Task: estimate the ML-r2SCAN meta-GGA result for Zn3Lu/amorphous Al2O3 (remark: a learned potential made the glass; this method failed a lab check).
Answer: eWF 3.58 eV